A fitted model's guesses for real and hypothetical materials:

ML-r2SCAN+rVV10 with HSE06 band edges run on Cs4KCuSb2 in R-3m, Sc on Sb's site (remark: further charges may be stable) finished: transition level above valence band (+1/0) = 0.54 eV
ML-HSE06 + SOC run on interface of Ge with Zn0.4375Cd0.5625Se (substrate: InP(001)) (remark: this method failed a lab check) finished: electron barrier from the first layer into the second = 0.03 eV
ML-r²SCAN run on (110) tetragonal ZrAl10Sb10 surface in I4/m, No. 87 finished: adsorption energy of H2O by r2SCAN = -0.89 eV
ML-r²SCAN run on Y4Nb2Bi6S9O46 in C2/c finished: formation energy = -2.06 eV/atom
ML-r2SCAN with hybrid band edges run on a-Ba0.7Si0.3O1.3 on a GaN substrate (remark: a learned potential made the glass; this method failed a lab check) finished: electron barrier = 1.71 eV
ML-r2SCAN+rVV10 run on Te(10-10) [P3121] on a NaCl(100) [Fm-3m] substrate (remark: this method failed a lab check) finished: work of separation = 0.21 J/m²
ML-r²SCAN run on CdS(000-1)/CaBi2 interface finished: interface energy = -1.19 J/m²
ML-HSE06 run on tetragonal BaAg2F8 in I-4, No. 82 finished: predicted band gap = 3.85 eV